Estimates, from a fitted model

Columns: ML-estimated static dielectric constant; ML-estimated band gap [electronvolts]; ML-estimated formation enthalpy [eV/atom]; ML-estimated highest zone-centre phonon frequency [cm⁻¹]
K3RbB3F13 is 4.74, 10.19, -3.22, 1000
Na0.5K0.5F is 5.6, 10.53, -2.96, 260
H2Se is 4.65, 4.24, -0.06, 3100
ZrNb4GeS10 is 20.5, 0.33, -1.23, 440
SnS0.92Se0.08 is 32.5, 1.09, -0.51, 280
Ca4LuB3O10 is 10.2, 6.38, -3.29, 1300
Li4O6 is 8.0, 1.70, -1.22, 900
NaZnH2Se2O6Cl is 7.5, 4.81, -1.25, 1600
Bi2Se0.02S2.98 is 79, 1.25, -0.30, 300
K4Cr2O5 (Cm, monoclinic) is 8.6, 2.10, -2.01, 700
O6SSr2Zn (C2/m) is 13.0, 5.63, -2.50, 1100
GdNbTiO6 is 31.4, 3.77, -3.34, 860
Li2CaAs4O12 is 8.5, 5.11, -1.92, 990
Sr2NbTmO6 is 27.6, 3.90, -3.44, 800
Ho3Zn2Sb3O14 is 15.9, 4.25, -2.55, 800
Cs4Se5O12 (C2/c, monoclinic) is 7.4, 4.74, -1.41, 850
YZrNbO6 is 24.1, 4.12, -3.51, 830
La2H7Cl3O9 is 7.3, 6.72, -1.54, 2700
Eu2BeO4 (I4/mmm, tetragonal) is 16.3, 3.20, -3.29, 700
Ca2CeSiO6 is 14.0, 3.64, -3.50, 900
Eu3Cr3OsO14 is 19.9, 1.16, -2.53, 790
Ba2Mg0.97Zn0.03WO6 is 18.4, 3.60, -3.02, 810
zinc-blende copper monofluoride is 7.9, 2.54, -1.19, 270
Ba1.92Ce0.04Pr0.0016Nd0.0384MgGe2O7 is 8.8, 5.20, -2.74, 870
Ba2InNb0.85P0.15Eu0.036O6.054 is 31.4, 3.64, -2.94, 830
Ba2PBr5O17 is 7.9, 5.15, -0.83, 970
PrSr2NbO6 is 32.6, 3.81, -3.33, 750
Co1.71V1.29O4 is 14.9, 1.49, -1.96, 690
Na2Cu2MoO6 is 8.3, 2.26, -1.63, 880
SrAlBO4 (Pccn, orthorhombic) is 7.1, 6.51, -3.25, 1300
cesium dibromoiodate(I) is 6.5, 2.47, -1.17, 190
K2MgHfO4 is 12.2, 5.53, -2.91, 630